Values estimated by a neural network for possibly hypothetical materials (not simulated directly):

an ML model of a dielectric-dependent hybrid+SOC gives La0.5Y0.5Al0.25Sc0.75O3/SrSn0.5Ti0.5O3 on LaAl0.75Sc0.25O3(001) (remark: this method failed a lab check) a hole barrier from the first layer into the second of 0.39 eV.
an ML model of a dielectric-dependent hybrid+SOC gives SrHfO3/Ba0.5Ca0.5Hf0.25Sn0.75O3 on SrTiO3(001) (remark: this method failed a lab check) a hole barrier from the first layer into the second of 0.33 eV.
an ML model of a dielectric-dependent hybrid+SOC gives Sr0.5Ca0.5Zr0.25Ti0.75O3/SrSnO3 on SrTiO3(001) (remark: this method failed a lab check) a hole barrier from the first layer into the second of 0.75 eV.
an ML model of a dielectric-dependent hybrid+SOC predicts that KTaO3/SrHfO3, coherently strained to (001)-oriented BaTiO3 (remark: this method failed a lab check) has a hole barrier from the first layer into the second of 0.23 eV.
an ML model of a dielectric-dependent hybrid+SOC gives β-(Al0.75In0.25)2O3/β-Al0.75In0.5Ga0.75O3, coherently strained to (−201)-oriented β-Al0.25In0.25Ga1.5O3 (remark: this method failed a lab check) a hole barrier from the first layer into the second of -0.35 eV.
an ML model of a dielectric-dependent hybrid+SOC predicts that KTaO3/Ca0.5Pb0.5SnO3 on SrZrO3(001) (remark: this method failed a lab check) has a hole barrier from the first layer into the second of -0.41 eV.
an ML model of a dielectric-dependent hybrid+SOC gives Sr0.5Pb0.5Zr0.25Ti0.75O3/KSbO3 on SrTiO3(001) (remark: this method failed a lab check) a hole barrier from the first layer into the second of 1.47 eV.
an ML model of a dielectric-dependent hybrid+SOC predicts that β-Al1.5Ga0.5O3/β-AlGaO3 on β-Ga2O3(001) (remark: this method failed a lab check) has a hole barrier from the first layer into the second of -0.17 eV.
an ML model of a dielectric-dependent hybrid+SOC predicts that β-AlGaO3/β-AlIn0.25Ga0.75O3, coherently strained to (010)-oriented β-Ga2O3 (remark: this method failed a lab check) has a hole barrier from the first layer into the second of 0.08 eV.
an ML model of a dielectric-dependent hybrid+SOC predicts that Sr0.5Pb0.5TiO3/KTa0.25Nb0.75O3, coherently strained to (001)-oriented K0.5Ag0.5NbO3 (remark: this method failed a lab check) has a hole barrier from the first layer into the second of 0.96 eV.
an ML model of a dielectric-dependent hybrid+SOC predicts that La0.5Y0.5Al0.75Sc0.25O3/AgTaO3, coherently strained to (001)-oriented CaZrO3 (remark: this method failed a lab check) has a hole barrier from the first layer into the second of -0.75 eV.
an ML model of a dielectric-dependent hybrid+SOC predicts that La0.5Bi0.5InO3/BaSnO3 on SrHf0.5Ge0.5O3(001) (remark: this method failed a lab check) has a hole barrier from the first layer into the second of 1.51 eV.
an ML model of a dielectric-dependent hybrid+SOC predicts that PbSn0.75Ti0.25O3/LaInO3, coherently strained to (001)-oriented LaGaO3 (remark: this method failed a lab check) has a hole barrier from the first layer into the second of 0.50 eV.
an ML model of a dielectric-dependent hybrid+SOC gives K0.5Na0.5SbO3/BiInO3, coherently strained to (001)-oriented K0.5Na0.5TaO3 (remark: this method failed a lab check) a hole barrier from the first layer into the second of -1.40 eV.
an ML model of a dielectric-dependent hybrid+SOC gives BaSn0.25Ti0.75O3/LaGa0.5Sc0.5O3, coherently strained to (001)-oriented BaSn0.25Ti0.75O3 (remark: this method failed a lab check) a hole barrier from the first layer into the second of -0.03 eV.
an ML model of a dielectric-dependent hybrid+SOC predicts that β-In0.25Ga1.75O3/β-Al0.25In0.25Ga1.5O3 on β-AlGaO3(−201) (remark: this method failed a lab check) has a hole barrier from the first layer into the second of 0.02 eV.